crystal; symmetry; theory; plasmonic quality −ε1/ε2 at 633 nm
PdEuSr; Cmcm; ML-r2SCAN+rVV10; 0.30
Pt₄Cu; I4/m; ML-r2SCAN; 0.71
Mg₆Ag₅Pd; C2/m; ML-r2SCAN; 2.08
MgPd2Ag10; Fmmm; ML-r2SCAN; 2.43
IrPd₃Ca₃; Cmcm; ML-r2SCAN; 0.12
Al₈MgY₁₆Ba₇; Pmm2; ML-r2SCAN; 0.14
Be₂Na₇; P3̄m1; ML-r2SCAN+rVV10; 4.80
Zn₆Ni₄Mg; Pmm2; ML-r2SCAN; 0.46
ZrCo12; P42/nmc; ML-r2SCAN; 0.23
Ga₂Mg₂Au₇; Imm2; ML-r2SCAN; 1.11
Ni₁₇Ca₇Te₁₆; P2/m; ML-r2SCAN+rVV10; 0.05
NiIn2; Imma; ML-r2SCAN; 0.13